These calculated values have been blurred a little, so none is exact.

In this work, the energy of the lowest-lying structure found with net charge +3 and pair distance 3.22 Å, referenced to the closest pair for Ge on Al's site next to a vacancy of O in alpha-Al2O3 (R-3c) (remark: Ge_Al–v_O can rearrange into a lower defect) at the approximate DFT-r2SCAN level is -0.2 eV.
The value we adopt for the approximate r²SCAN with HSE06 band edges n-type Schottky barrier height of VNi3 on SiGe(110) (remark: this method failed its lab check) is 0.6 eV.
Approximate r²SCAN (VASP, relaxed, force limit: 0.01) puts the electron Schottky barrier shift ΔφBn for Ga for Ge in plane 4 (site 3, with 2 Ge and 2 Si as neighbours) at a contact of amorphous Ti0.50(Si,Ge)0.50 on Si0.5Ge0.5, sample 1 at 0.72 eV.
The approximate DFT-r2SCAN result for the 3D migration barrier of interstitial In (In_i) diffusion in tetragonal SrTiO3 (I4/mcm, No. 140, q = +3) is 0.7 eV.
In the case of 1L-In2Se3-tet/1L-HfS2 (remark: this method failed a lab check: barrier for holes), the valence band lineup (bottom layer measured from the top layer) from approximate r²SCAN+rVV10 with HSE06 band edges is about -1.43 eV.
Approximate DFT-r2SCAN puts the dopant energy on the Si lattice site in the third Si atomic layer from the interface, relative to the primary interface site for the Ge/Si(110) heterostructure with an interfacial Ge or Si atom replaced by N (1.59×10¹⁴ per cm²) (remark: another sort of site lies lower) at about 0.18 eV.
Based on approximate DFT-HSE06, the impurity segregation energy (interface minus bulk Si0.5Ge0.5) for interstitial Na at the Si0.5Ge0.5/Ge(001) interface (1.55×10¹⁴ per cm²) (remark: the alloy is an ordered stand-in) is estimated at about -0.02 eV.
Approximate DFT-r2SCAN predicts the valence band lineup (Si0.5Ge0.5 measured from Si) for the interface of Si0.5Ge0.5 grown on (110) silicon (remark: the alloy is an ordered stand-in) to be about 0.3 eV.
Evaluating the work per unit area to separate the interface without relaxation for a crystalline TaN gate on Al2O3 (remark: a learned potential made the glass) with approximate DFT-r2SCAN gives about 0.73 J/m^2.
The approximate r²SCAN+rVV10 functional places the energy per unit area to separate the interface into unrelaxed slabs for Mo(111)/1L-GeS (remark: the sheet didn't stay whole) at 4.50 J/m^2.
According to approximate r²SCAN+rVV10, the energy per unit area to separate the interface into unrelaxed slabs for monolayer WSi2N4 on Os(10-10) equals about 0.6 J/m^2.
The approximate DFT-HSE06 functional places the double donor level (+/2+) above Ev for the Cu–Zn complex (Cu_Zn–Zn_i) in wurtzite ZnO (remark: Cu_Zn–Zn_i(+2) has rearranged away from the named sites) at about 0.44 eV.
In this work, the electron Schottky barrier shift ΔφBn for the Si/amorphous Co0.50Si0.50 interface (sample 1) with Ga in place of Si at site 2 of layer 1 (neighboring atoms: 3 Co and 4 Si) at the approximate r²SCAN (VASP, relaxed) level is 0.02 eV.
For H migration by the interstitial mechanism in W (Im-3m, bcc), the 3D migration barrier at the approximate DFT-r2SCAN level of theory is about 0.3 eV.
We report the approximate DFT-r2SCAN substitutional impurity energy in the first atomic plane of silicon, referenced to the principal interfacial site for Tl_Si at the GaP/Si(001) heterointerface (1.69×10¹⁴ per cm²) as about -0.01 eV.
